Machine-learning estimates for real and hypothetical materials (not first-principles results):

lithium trivanadate (LiV3O8) (#12) / ML-HSE06 hybrid DFT / predicted smallest direct band-gap energy Eg,dir: 3.14 eV
elpasolite Cs2KLuF6 / ML-r²SCAN+rVV10 / predicted smallest direct band-gap energy Eg,dir: 6.99 eV
TlFeVBr6 (#74) / ML-r²SCAN+U / predicted smallest direct band-gap energy Eg,dir: 1.03 eV
Ba2BiAlS5 (#36) / ML-r²SCAN+rVV10 / predicted smallest direct band-gap energy Eg,dir: 2.47 eV
NaCrGeO4 (Pmc21) / ML-HSE06 hybrid DFT / predicted smallest direct band-gap energy Eg,dir: 4.31 eV
SrTcSe3 (I4/mcm) / ML-r2SCAN meta-GGA / predicted smallest direct band-gap energy Eg,dir: 0.57 eV
Ca2PbSe3 (#63) / ML-r²SCAN+rVV10 / predicted smallest direct band-gap energy Eg,dir: 1.87 eV
YO(S2O7)(SO4) (#2) / ML-HSE06 hybrid DFT / predicted smallest direct band-gap energy Eg,dir: 2.05 eV
Fr3CsBa3SrO6 (#166) / ML-r2SCAN meta-GGA / predicted smallest direct band-gap energy Eg,dir: 2.07 eV
Sn13H17NB (P21) / ML-r²SCAN+rVV10 / predicted smallest direct band-gap energy Eg,dir: 0.73 eV
CsRbTiSe3 (C2/m) / ML-r²SCAN+rVV10 / predicted smallest direct band-gap energy Eg,dir: 1.65 eV
CaCdNp2O8 (#65) / ML-r2SCAN meta-GGA / predicted smallest direct band-gap energy Eg,dir: 1.21 eV
K3IrF6 (#71) / ML-HSE06 hybrid DFT / predicted smallest direct band-gap energy Eg,dir: 4.41 eV
Ba2In2O5 (P21) / ML-r²SCANh / predicted smallest direct band-gap energy Eg,dir: 2.40 eV
Cu4Ge2HI4Br (#164) / ML-HSE06+D3 / predicted smallest direct band-gap energy Eg,dir: 1.59 eV
V4InFe2Cu4Si2Se16 (#2) / ML-r2SCAN meta-GGA / predicted smallest direct band-gap energy Eg,dir: 0.32 eV
GdZrO4 (#55) / ML-r²SCAN+rVV10 / predicted smallest direct band-gap energy Eg,dir: 3.27 eV
C28H18Cl4O2 (P-1) / ML-HSE06 hybrid DFT / predicted smallest direct band-gap energy Eg,dir: 2.08 eV
Na4Ce2Pa5Ta5O30 (P4/mbm) / ML-r²SCAN+U / predicted smallest direct band-gap energy Eg,dir: 0.99 eV
AgGa2AsSe2 (#2) / ML-r²SCAN+rVV10 / predicted smallest direct band-gap energy Eg,dir: 0.51 eV
CoTeOF7 (P-1) / ML-HSE06 hybrid DFT / predicted smallest direct band-gap energy Eg,dir: 3.52 eV
Sr5Pu3As2Pb2O20 (I-43m) / ML-r²SCAN+U / predicted smallest direct band-gap energy Eg,dir: 1.39 eV
FeSn2(CO)6 (#147) / ML-HSE06 hybrid DFT / predicted smallest direct band-gap energy Eg,dir: 4.15 eV
AgGaUO2(NO4)2 (#2) / ML-r2SCAN meta-GGA / predicted smallest direct band-gap energy Eg,dir: 2.12 eV